Machine-learning estimates, not calculations

R-3m KErTe2(11-20) on C2/m Sc2Si2O7(110) by ML-r²SCAN+rVV10 -> work of separation 0.59 J/m²
In(001)/LaCuO2(01-12) interface by ML-r²SCAN+rVV10 (remark: this method failed a lab check: work of separation) -> work of separation 0.71 J/m²
YSb(100)/Na2S(110) interface by ML-r²SCAN+rVV10 (remark: this method failed a lab check: work of separation) -> work of separation 0.82 J/m²
Au(001) on Na2O(111) (antifluorite structure) by ML-r²SCAN+rVV10 (remark: this method failed a lab check: a work of adhesion's change between two substrates) -> work of separation 0.74 J/m²
Bi(01-12)/MgV2O6(001) interface by ML-r²SCAN+rVV10 (remark: this method failed a lab check: work of separation) -> work of separation 0.28 J/m²
V3Sb(100)/Ni2Ge(001) interface by ML-r²SCAN+rVV10 -> work of separation 4.17 J/m²
LaOF(101)/SrGa2Te4(010) interface by ML-r²SCAN+rVV10 -> work of separation 0.45 J/m²
R-3m BaGeF6(11-20) on Fddd RuAl2(001) by ML-r²SCAN+rVV10 -> work of separation 0.52 J/m²
CaF2(110)/Si(111) interface by ML-r²SCAN+rVV10 -> work of separation 0.66 J/m²
Si2CN4(100)/Cu2O(110) interface by ML-r²SCAN+rVV10 -> work of separation 1 J/m²
K2Se3(110)/SnS2(0001) interface by ML-r²SCAN+rVV10 -> work of separation 0.29 J/m²
Au(111)/monoclinic HfO2(10-1) interface by ML-r²SCAN+rVV10 (remark: this method failed a lab check: work of separation) -> work of separation 0.89 J/m²
Ta(100)/YbIn(100) interface by ML-r²SCAN+rVV10 -> work of separation 3.09 J/m²
Au(110)/NbSb2(20-1) interface by ML-r²SCAN+rVV10 -> work of separation 1.78 J/m²
Mo-ended MoB2(0001) covered by Al3Sc(111) by ML-r²SCAN+rVV10 (remark: this method has passed no lab check, and failed one on pairs that react) -> work of separation 3.92 J/m²
P42/nmc Nb4O5(100) on Fm-3m Au(110) by ML-r²SCAN+rVV10 -> work of separation 3 J/m²
ZrAl3(101)/VH2(111) interface by ML-r²SCAN+rVV10 -> work of separation 2.26 J/m²
Cs2TeCl6(111)/CaF2(111) interface by ML-r²SCAN+rVV10 -> work of separation 0.27 J/m²
LiTl(110)/Cr(110) interface by ML-r²SCAN+rVV10 -> work of separation 2.36 J/m²
Nb6C5(11-1)/Hf(10-11) interface by ML-r²SCAN+rVV10 -> work of separation 4.86 J/m²
CoGa(110)/Sr(10-11) interface by ML-r²SCAN+rVV10 -> work of separation 2.05 J/m²
Fm-3m TaN(100) on Fd-3m LiGa(100) by ML-r²SCAN+rVV10 -> work of separation 1.63 J/m²
Li2O(110) covered by Pt(111) by ML-r²SCAN+rVV10 (remark: this method failed a lab check: a work of adhesion's change between two substrates) -> work of separation 1.39 J/m²
SrHCl(001)/LiF(100) interface by ML-r²SCAN+rVV10 -> work of separation 0.2 J/m²
WO2(111) covered by RuAl(110) by ML-r²SCAN+rVV10 (remark: this method has passed no lab check, and failed one on pairs that react) -> work of separation 2.29 J/m²
YRh2(111)/RbCaF3(100) interface by ML-r²SCAN+rVV10 (remark: this method failed a lab check: work of separation) -> work of separation 1.26 J/m²
BiInO3(010)/Ba2NF(10-14) interface by ML-r²SCAN+rVV10 -> work of separation 1.04 J/m²
trigonal SiO2(10-10)/LaRhO3(110) interface by ML-r²SCAN+rVV10 -> work of separation 2.59 J/m²
Zn2PN3(100)/YFeO3(110) interface by ML-r²SCAN+rVV10 -> work of separation 1.72 J/m²
CrSb(10-10)/ScPt3(100) interface by ML-r²SCAN+rVV10 -> work of separation 2.82 J/m²
Fe(110)/NbP(101) interface by ML-r²SCAN+rVV10 -> work of separation 4.07 J/m²
Fm-3m ZrN(100) on P212121 BaSiO3(001) by ML-r²SCAN+rVV10 (remark: this method failed a lab check: work of separation) -> work of separation 0.93 J/m²